Estimates, from a fitted model

# ML-estimated Debye temperature [K]
Ca2GeIr2 (space group #15) | 249
SmAgB | 274
Ni9Si4B2 | 441
BaLaS4Zn | 264
HfGa4Cu2 | 338
NbAgBi | 173
RbSr4Sb3O | 207
LuFeSi | 318